Task: estimate the ML-HSE result for gadolinium fluoride in Cmcm.
Answer: ε∞ 2.51

Q: What does ML-r2SCAN0 give for TiSiGeCO8 in P-1?
A: The ε∞ is 2.86.

Task: estimate the ML-r²SCAN result for bismuth indate in Pnma.
Answer: ε∞ 5.82

Q: What does ML-r2SCAN and r2SCAN+rVV10 give for Hg2Mo2W3Se12 in C2?
A: The ε∞ is 11.4.

Task: estimate the ML-r2SCAN and r2SCAN+rVV10 result for Fr2NaScCl6 in P21212.
Answer: ε∞ 2.87

Q: What does ML-r2SCANh give for LiSi2P3 in Cmcm?
A: The ε∞ is 7.72.

Task: estimate the ML-r2SCAN and r2SCAN+rVV10 result for BeGeAsP in Cc.
Answer: ε∞ 10.4

Task: estimate the ML-HSE result for MgCdGa4Te8 in I-4.
Answer: ε∞ 7.93

Task: estimate the ML-HSE result for NaFeSiBO6 in P21.
Answer: ε∞ 4.38

Q: What does ML-HSE06, on the structure from HSEsol give for La2Hf4O11 in P42/mmc?
A: The high-frequency dielectric constant (HSE06) is 4.19.

Task: estimate the ML-r²SCAN result for Na3Si3TeAs3Se2 in Fdd2.
Answer: ε∞ 6.39

Q: What does ML-r2SCAN+U and HSE06 give for CsRb7Tl2O7 in P21?
A: The ε∞ is 3.13.

Task: estimate the ML-r2SCAN and r2SCAN+rVV10 result for La2ZnSe4 in Fd-3m.
Answer: ε∞ 6.71

Task: estimate the ML-r²SCAN result for LiBr in Fm-3m.
Answer: ε∞ 3.24

Q: What does ML-HSE give for Y2AlVO6 in P21/c?
A: The ε∞ is 4.11.

Q: What does ML-r²SCAN give for TaNbSbPO10 in P-4?
A: The high-frequency dielectric constant ε∞ (r2SCAN) is 4.19.

Q: What does ML-HSE06, on the structure from r2SCANh give for Tm(HCO2)3 in R3m?
A: The high-frequency dielectric constant (HSE06) is 2.83.

Q: What does ML-HSE06, on the structure from r2SCAN+rVV10 give for Tl6Te2SO9 in Cm?
A: The high-frequency dielectric constant (HSE06) is 4.80.

Task: estimate the ML-r²SCAN result for CsKMg2H2F4 in Pmn21.
Answer: high-frequency dielectric constant ε∞ (r2SCAN) 2.42

Q: What does ML-HSE06, on the structure from r2SCAN give for CaSnO2 in R-3m?
A: The ε∞ is 5.67.

Task: estimate the ML-r2SCANh result for Pm32PN31 in Cm.
Answer: ε∞ 8.9

Task: estimate the ML-r²SCAN result for Cs5SiBiAs2 in P21/m.
Answer: high-frequency dielectric constant ε∞ (r2SCAN) 6.18

Task: estimate the ML-PBE0 result for Ag2HfO3 in C2/m.
Answer: ε∞ 4.51

Task: estimate the ML-HSE result for AuGa3O6 in Pmc21.
Answer: ε∞ 4.13